Machine-learning estimates, not calculations

Pt(100) (Fm3̄m)/ZrN(100) (Fm3̄m) interface / surrogate r2SCAN+rVV10 / work of separation 3.89 J/m²
Th(111) (Fm3̄m)/AuSn(101̄0) (P6₃/mmc) interface / surrogate r2SCAN+rVV10 / work of separation 2.41 J/m²
ZnCN₂(110) (I4̄2d)/KF(100) (Fm3̄m) interface / surrogate r2SCAN+rVV10 / work of separation 0.37 J/m²
Ni₃P(101) (I4̄)/Bi₄Se₃(0001) (R3̄m) interface / surrogate r2SCAN+rVV10 / work of separation 1.21 J/m²
Ce(001) coating on B-type pentoxide-type Ta₂O₅(110) / surrogate r2SCAN+rVV10 (remark: this method failed a lab check: a work of adhesion's change between two substrates) / work of separation 2.3 J/m²
ZrSiS(001) (P4/nmm)/IrF₃(101̄4) (R3̄c) interface / surrogate r2SCAN+rVV10 (remark: this method failed a lab check: work of separation) / work of separation 1.53 J/m²
Os(101̄1) (P6₃/mmc)/Hf₂Te(100) (C2/m) interface / surrogate r2SCAN+rVV10 / work of separation 3.72 J/m²
Ru(0001) on Ga2O3(010) (β-gallia structure) / surrogate r2SCAN+rVV10 (remark: this method failed a lab check: a work of adhesion's change between two substrates) / work of separation 2.34 J/m²
Ta(111) (Im3̄m)/SnTe(111) (Fm3̄m) interface / surrogate r2SCAN+rVV10 (remark: this method failed a lab check: work of separation) / work of separation 2.95 J/m²
LuMg(100) (Pm3̄m)/Au(111) (Fm3̄m) interface / surrogate r2SCAN+rVV10 / work of separation 3.92 J/m²
Ce(111) coating on TiO₂(101) (anatase type) / surrogate r2SCAN+rVV10 (remark: this method failed a lab check: a work of adhesion's change between two substrates) / work of separation 2.23 J/m²
Ce(111) coating on andalusite-type Al₂SiO₅(001) / surrogate r2SCAN+rVV10 (remark: this method failed a lab check: a work of adhesion's change between two substrates) / work of separation 1.99 J/m²
R-3 Mo3Te4(10-11) on Pm-3m YMg(110) / surrogate r2SCAN+rVV10 / work of separation 1.89 J/m²
TlSe(211) (I4/mcm)/KCuO₂(010) (Cmcm) interface / surrogate r2SCAN+rVV10 / work of separation 0.46 J/m²
P-31m CdAs2O6(10-11) on Pmn21 Cu2CdSiS4(110) / surrogate r2SCAN+rVV10 / work of separation 0.41 J/m²
Zr₂InN(0001) (P6₃/mmc)/SrPd₂(111) (Fd3̄m) interface / surrogate r2SCAN+rVV10 / work of separation 2.43 J/m²
F-43m BAs(111)B on I4122 CdAs2(110) / surrogate r2SCAN+rVV10 / work of separation 0.81 J/m²
Cr₅B₃(101) (I4/mcm)/Ir(100) (Fm3̄m) interface / surrogate r2SCAN+rVV10 / work of separation 6.29 J/m²
Fm-3m YB12(110) on Fm-3m Al(111) / surrogate r2SCAN+rVV10 / work of separation 2.57 J/m²
TaN(112̄0) (P6̄m2)/Pt(110) (Fm3̄m) interface / surrogate r2SCAN+rVV10 / work of separation 4.78 J/m²
Tl(0001) (P6₃/mmc)/Ba₂CaWO₆(110) (I4/m) interface / surrogate r2SCAN+rVV10 (remark: this method failed a lab check: work of separation) / work of separation 0.62 J/m²
CuInO₂(011̄2) (R3̄m)/Al₂O₃(011̄2) (R3̄c) interface / surrogate r2SCAN+rVV10 / work of separation 1.17 J/m²
ErMg(110) (Pm3̄m)/Mo₂C(010) (Pbcn) interface / surrogate r2SCAN+rVV10 / work of separation 3.73 J/m²
Pm-3m NbRh3(111) on P-3m1 ZrSe2(0001) / surrogate r2SCAN+rVV10 (remark: this method failed a lab check: work of separation) / work of separation 1.69 J/m²